- ML Sb₂Te₃/ZrN(100): ML-r2SCAN+rVV10 with HSE06 band edges (remark: this method failed a lab check) electron barrier height -0.44 eV
- monolayer PbI2 on Cu(100): ML-r2SCAN+rVV10 with HSE06 band edges (remark: this method failed a lab check) electron barrier height -0.16 eV
- ML Sb₂Te₃/Mo(110): ML-r2SCAN+rVV10 with HSE06 band edges (remark: this method failed a lab check) electron barrier height -0.27 eV
- monolayer BiOBr on ZrSiSe: ML-r2SCAN+rVV10 with HSE06 band edges (remark: this method failed a lab check) electron barrier height 0.06 eV
- ML GeSe/Td-WTe₂: ML-r2SCAN+rVV10 with HSE06 band edges (remark: this method failed a lab check) electron barrier height 1.45 eV
- monolayer MoTe2 on Pb(110): ML-r2SCAN+rVV10 with HSE06 band edges (remark: this method failed a lab check) electron barrier height 0.42 eV
- monolayer SnSe2 on CoSi2(110): ML-r2SCAN+rVV10 with HSE06 band edges (remark: this method failed a lab check) electron barrier height 0.29 eV
- ML α-In₂Se₃ (tetrahedral In down)/Mg(0001): ML-r2SCAN+rVV10 with HSE06 band edges (remark: this method failed a lab check) electron barrier height 0.07 eV
- monolayer InSe on VS2: ML-r2SCAN+rVV10 with HSE06 band edges (remark: this method failed a lab check) electron barrier height 1.40 eV
- ML Bi₂Se₃/TaN(100): ML-r2SCAN+rVV10 with HSE06 band edges (remark: this method failed a lab check) electron barrier height -0.76 eV
- ML GeSe/Au(110): ML-r2SCAN+rVV10 with HSE06 band edges (remark: this method failed a lab check) electron barrier height 0.95 eV
- ML PtS₂/NiAl(110): ML-r2SCAN+rVV10 with HSE06 band edges (remark: this method failed a lab check) electron barrier height 1.22 eV
- ML phosphorene/Cu(110): ML-r2SCAN+rVV10 with HSE06 band edges (remark: this method failed a lab check) electron barrier height 0.44 eV
- monolayer BiOCl on 1T-TaSe2: ML-r2SCAN+rVV10 with HSE06 band edges (remark: this method failed a lab check) electron barrier height 0.37 eV
- monolayer arsenene on Sn(100): ML-r2SCAN+rVV10 with HSE06 band edges (remark: this method failed a lab check) electron barrier height 0.70 eV
- ML MoTe₂/TaSe₂: ML-r2SCAN+rVV10 with HSE06 band edges (remark: this method failed a lab check) electron barrier height 1.37 eV
- monolayer MoSi2N4 on NbN(100): ML-r2SCAN+rVV10 with HSE06 band edges (remark: this method failed a lab check) electron barrier height -0.15 eV
- ML SnS/Ti₃C₂Cl₂: ML-r2SCAN+rVV10 with HSE06 band edges (remark: this method failed a lab check) electron barrier height 1.63 eV
- monolayer ZrS2 on Ag(100): ML-r2SCAN+rVV10 with HSE06 band edges (remark: this method failed a lab check) electron barrier height 0.31 eV
- monolayer HfSe2 on 1T-TaS2: ML-r2SCAN+rVV10 with HSE06 band edges (remark: this method failed a lab check) electron barrier height 0.46 eV
- ML BiOCl/Rh(100): ML-r2SCAN+rVV10 with HSE06 band edges (remark: this method failed a lab check) electron barrier height -0.17 eV
- monolayer GeSe on Sb(0001): ML-r2SCAN+rVV10 with HSE06 band edges (remark: this method failed a lab check) electron barrier height 1.05 eV
- ML SnSe₂/Mg(10-10): ML-r2SCAN+rVV10 with HSE06 band edges (remark: this method failed a lab check) electron barrier height 0.04 eV
- ML GaSe/TiSe₂: ML-r2SCAN+rVV10 with HSE06 band edges (remark: this method failed a lab check) electron barrier height 2.05 eV
- ML α-In₂Se₃ (octahedral In down)/TaSe₂: ML-r2SCAN+rVV10 with HSE06 band edges (remark: this method failed a lab check) electron barrier height 0.25 eV
- ML GaSe/Ta(100): ML-r2SCAN+rVV10 with HSE06 band edges (remark: this method failed a lab check) electron barrier height 1.78 eV
- ML PtS₂/Al(100): ML-r2SCAN+rVV10 with HSE06 band edges (remark: this method failed a lab check) electron barrier height 1.09 eV
- ML PtS₂/V(110): ML-r2SCAN+rVV10 with HSE06 band edges (remark: this method failed a lab check) electron barrier height 1.86 eV
- ML BiOI/VTe₂: ML-r2SCAN+rVV10 with HSE06 band edges (remark: this method failed a lab check) electron barrier height 0.05 eV
- ML WSSe (Se side down)/Al(111): ML-r2SCAN+rVV10 with HSE06 band edges (remark: this method failed a lab check) electron barrier height 0.87 eV
- ML PdSe₂/WSi₂(110): ML-r2SCAN+rVV10 with HSE06 band edges (remark: this method failed a lab check) electron barrier height 0.87 eV